Learned estimates of DFT results for possibly hypothetical materials:

* tetragonal MnSiO3 garnet, temperature: 300 K: ML-r²SCAN+U monoisotopic lattice thermal conductivity 1.78 W/m·K
* trigonal Li3Lu6Ga2Cu3Se15 (No. 143), temperature: 300 K: ML-DFT (r2SCAN) monoisotopic lattice thermal conductivity 1.44 W/m·K
* hexagonal YInO3 (No. 194), temperature: 300 K: ML-DFT (r2SCAN) monoisotopic lattice thermal conductivity 15.8 W/m·K
* Cd2ZnTe3 (P2): ML-DFT (r2SCAN) isotopically pure average lattice thermal conductivity at 300 K (r2SCAN, BTE) 4.2 W/m·K
* CaZnMgAs2 (Cmc21), at 300 K: ML-r²SCAN+rVV10 monoisotopic lattice thermal conductivity 3.00 W/m·K
* tetragonal HfZrRh2Bi2 (No. 112), temperature: 300 K: ML-DFT (r2SCAN) monoisotopic lattice thermal conductivity 9.2 W/m·K
* orthorhombic MgSc2HfTe6 (No. 43), temperature: 300 K: ML-r²SCAN+rVV10 monoisotopic lattice thermal conductivity 1.92 W/m·K
* monoclinic LiNb3O8 (No. 14), temperature: 300 K: ML-DFT (r2SCAN) monoisotopic lattice thermal conductivity 2.60 W/m·K
* monoclinic Ca2Pd3O8 (No. 12), temperature: 300 K: ML-DFT (r2SCAN) monoisotopic lattice thermal conductivity 18.1 W/m·K
* orthorhombic Ca3V2O8 (No. 70), temperature: 300 K: ML-DFT (r2SCAN) monoisotopic lattice thermal conductivity 2.35 W/m·K
* Ca2Sn3O8 (C2/m), temperature: 300: ML-DFT (r2SCAN) isotopically pure average lattice thermal conductivity at 300 K (r2SCAN, BTE) 11.1 W/m·K
* tetragonal NaMnO2 (No. 141), temperature: 300 K: ML-DFT (r2SCAN) monoisotopic lattice thermal conductivity 11.4 W/m·K
* Sr2CaAl2N4 (C2/c): ML-DFT (r2SCAN) isotopically pure average lattice thermal conductivity at 300 K (r2SCAN, BTE) 6.1 W/m·K
* CuGa5S8 (F-43m), at 300 K: ML-DFT (r2SCAN) monoisotopic lattice thermal conductivity 4.8 W/m·K
* low-temperature argyrodite Li6AsS5I, temperature: 300 K: ML-DFT (r2SCAN) monoisotopic lattice thermal conductivity 1.41 W/m·K
* Ni3Ti2O7 (Cmc21), at 300 K: ML-DFT (r2SCAN) monoisotopic lattice thermal conductivity 5.6 W/m·K
* tetragonal Mg2SiS4 (No. 121): ML-DFT (r2SCAN) isotopically pure average lattice thermal conductivity at 300 K (r2SCAN, BTE) 8.5 W/m·K
* orthorhombic Ca2BN2Br (No. 62), temperature: 300 K: ML-DFT (r2SCAN) monoisotopic lattice thermal conductivity 3.03 W/m·K
* trigonal KLaSb4RhO15 (No. 149), temperature: 300 K: ML-DFT (r2SCAN) monoisotopic lattice thermal conductivity 3.8 W/m·K
* orthorhombic B16PoSe15 (No. 69), temperature: 300: ML-r²SCAN+rVV10 isotopically pure average lattice thermal conductivity at 300 K (r2SCAN, BTE) 25.3 W/m·K
* orthorhombic SrBiCuS3 (No. 63), temperature: 300 K: ML-DFT (r2SCAN) monoisotopic lattice thermal conductivity 1.28 W/m·K
* orthorhombic La3InSe6 (No. 36), temperature: 300: ML-DFT (r2SCAN) isotopically pure average lattice thermal conductivity at 300 K (r2SCAN, BTE) 1.80 W/m·K
* rhombohedral ScNb3S6 (No. 155), temperature: 300: ML-DFT (r2SCAN) isotopically pure average lattice thermal conductivity at 300 K (r2SCAN, BTE) 22.1 W/m·K
* delafossite YbAgO2, temperature: 300 K: ML-DFT (r2SCAN) monoisotopic lattice thermal conductivity 14.8 W/m·K
* rhombohedral Mg3U2Pb2Cl18 (No. 166), temperature: 300 K: ML-r²SCAN+U+rVV10 monoisotopic lattice thermal conductivity 0.78 W/m·K
* orthorhombic BONH2 (No. 33), temperature: 300 K: ML-DFT (r2SCAN) monoisotopic lattice thermal conductivity 21.3 W/m·K
* SrCd4O5 (I-4): ML-r²SCAN+rVV10 isotopically pure average lattice thermal conductivity at 300 K (r2SCAN, BTE) 4.5 W/m·K
* orthorhombic CsHfMnN5 (No. 33), temperature: 300 K: ML-DFT (r2SCAN) monoisotopic lattice thermal conductivity 1.53 W/m·K
* trigonal CdGa2S4 (No. 164), temperature: 300 K: ML-r²SCAN+rVV10 monoisotopic lattice thermal conductivity 7.7 W/m·K
* hexagonal CsScO2 (No. 194), temperature: 300 K: ML-DFT (r2SCAN) monoisotopic lattice thermal conductivity 7.1 W/m·K
* monoclinic GeAs2S5 (No. 13), temperature: 300 K: ML-DFT (r2SCAN) monoisotopic lattice thermal conductivity 1.43 W/m·K
* tetragonal BeInAlS4 (No. 82): ML-DFT (r2SCAN) isotopically pure average lattice thermal conductivity at 300 K (r2SCAN, BTE) 11.7 W/m·K